Machine-learning estimates for possibly hypothetical materials:

Ge5GaSb (P4/mmm)
functional: ML-DFT-r2SCAN
ε2 at 1 eV excluding the intraband (Drude) term: 26.5

LuPS (Pnma)
functional: ML-r²SCAN shifted to the HSE06 gap
RI at 589 nm (along c): 3.32

Ce3NdNi2Ge6As6P2 (P4mm)
functional: ML-DFT-r2SCAN
Young's modulus: 126 GPa

CsAu5Zn9 (P63/mmc)
functional: ML-DFT-r2SCAN
minimum plasma energy ħω_p: 3.62 eV

Li2VTe8Pd2Au2 (C2/m)
functional: ML-DFT-r2SCAN
volume: 25.8 Å³ per atom

La2Sn (I4/mmm)
functional: ML-r²SCAN+rVV10
DFT+SOC formation energy: -0.72 eV/atom

KBrF2 (R-3m)
functional: ML-DFT-HSE06
below-bandgap Fresnel reflectance: 0.0391

CaZrF6 (R-3)
functional: ML-DFT-HSE06
estimated fundamental gap including spin–orbit effects: 8.95 eV